Estimates, from a fitted model

Columns: ML-estimated band gap [eV]; ML-estimated θ_D [K]
CaTeSO7, 4.03, 321
Ta0.95Nb0.05O2F, 3.97, 343
Rb2GdNb2ClO7, 3.37, 316
KZnV2BO8 (#15), 2.87, 381
BiSbO2I1.6Cl0.4, 1.84, 160
CuHg2Ga0.95Er0.05Te4 (#121), 0.42, 167
RbNbO2F2 (#29), 4.07, 304
Ho3Mg4Zn11Sb13, 0.21, 237
VMg2N3, 2.48, 619
Na6S4Zn, 3.44, 335
CsNd9(Cd2Se9)2, 1.91, 196
AgH2O5F, 1.94, 244
CrCu3O4, 1.43, 385
C1.75Zr0.25HO3N, 4.71, 318
Sc0.6Lu0.4AuSn, 0.24, 279
SrKCl3, 7.45, 221